Estimated by a model fitted to DFT

AcOBr(001) [P4/nmm]/Ga2O3(100) [C2/m]
functional: surrogate r²SCAN+rVV10
work of separation per unit area: 0.38 J m-2

C2/m CuAl(11-2) on Fm-3m SnF3(110)
functional: surrogate r²SCAN+rVV10
remark: this method failed a lab check: work of separation
work of separation per unit area: 1.98 J m-2